Estimates, from a fitted model

# ML-estimated enthalpy of formation from the elements [eV/atom]; ML-estimated Debye characteristic temperature [K]; ML-estimated thermal conductivity κ [W/(m K)]; ML-estimated maximum zone-centre phonon frequency [cm⁻¹]; ML-estimated volume per atom [Å³ per atom]
Li2KBiCl6, -1.64 196 0.57 317 25.0
potassium yttrium carbonate (KY(CO$_3$)$_2$), -2.40 393 2.2 1477 13.15
La$_{0.92}$Gd$_{0.08}$I$_3$, -1.77 141 0.60 146 38.9
K$_2$TlSiF$_7$, -3.07 236 0.8 675 16.19
Rb$_3$Ba$_6$Ni$_2$Cl$_{19}$, -2.40 196 0.78 280 28.8
EuAu, -0.84 149 15 106 27.5
CaV$_3$, 0.14 288 10 299 18.55
Co$_3$La, -0.10 220 9 267 16.00
LaGa, -0.66 248 6.2 173 27.9
TiP3, -0.68 543 11 478 15.22
TiIn, -0.24 343 30 238 19.11
In3Hg, -0.06 103 47 108 25.0
Co$_5$Sn$_3$, -0.08 348 12 284 14.53
NBr (I4/mmm), 0.23 117 2.1 996 28.1
TaH$_3$, -0.02 403 31 1805 6.98
ZnCl2(H2O)2, -1.19 258 1.5 2843 13.41